Approximate values from a learned model for real and hypothetical materials:

We ran ML-r2SCAN on Ho2Ni2Al (Immm) (remark: probably metallic, and in good metals electrons carry most of the heat) and found that its κL,min is 0.682 W/(m K). We ran ML-r2SCAN+rVV10 on HgPXe₂Br₅Cl₅ (P1̄) and found that its κL,min is 0.250 W/(m K).